Machine-learning estimates, not calculations

* 4H-SiC (P63mc), C_Si-Pt_C complex: ML-estimated HSE06 binding energy of the pair in charge state +2 2.37 eV
* monoclinic ZrO2, interstitial Cu beside Ta replacing a Zr atom: ML-predicted HSE06 energy released by the reaction Ta_Zr(+1) + Cu_i(+1) → Ta_Zr–Cu_i(+2) -0.01 eV
* θ-Al2O3 (C2/m), complex of a F_O substitution and substitutional germanium on the aluminum sublattice: ML-estimated HSE06 binding energy for all-neutral constituents 3.29 eV